Surrogate-model predictions

* 4H-SiC, pair made of interstitial carbon and a ruthenium dopant on a silicon site: ML-HSE (remark: shallow levels aren't counted) transition level above valence band (-1/-2) 2.91 eV
* ordered Hf0.5Zr0.5O2 (Pc), pair made of a rhenium dopant on a hafnium site and a beryllium dopant on a zirconium site, ordered alloy: estimated HSE (remark: shallow levels aren't counted) transition level above valence band (-1/-2) 4.12 eV
* h-BN, pair made of a vacant boron site and a tantalum dopant on a boron site: ML-predicted HSE (remark: shallow levels aren't counted) transition level above valence band (+1/0) 2.14 eV
* rutile GeO2 (P4_2/mnm), pair made of a zinc dopant on a germanium site and a chlorine dopant on an oxygen site: ML-HSE (remark: shallow levels aren't counted) transition level above valence band (0/-1) 0.91 eV